Approximate values from a learned model for known or invented materials.

We ran ML-r²SCAN+rVV10 on amorphous Hf84Al10Zr6 oxide (remark: a learned potential made the glass) and found that its energy of formation ΔEf is -3.68 eV per atom.